Surrogate-model predictions

| Formula | Functional | Remark | W_sep [J/m2] |
|---|---|---|---|
| α-V3S(110)/hexagonal Ta4AlC3(0001) interface | ML-r²SCAN+rVV10 | - | 3.63 |
| orthorhombic V2B3(010)/marcasite-type osmium diantimonide (101) interface | ML-r²SCAN+rVV10 | this method failed a lab check: work of separation | 3.58 |
| rock salt-type scandium nitride (001) with a Cu3Au(111) overlayer | ML-r²SCAN+rVV10 | this method failed its lab check | 1.45 |
| rhombohedral PdCoO2(0001)/α-V2C(110) interface | ML-r²SCAN+rVV10 | - | 5.73 |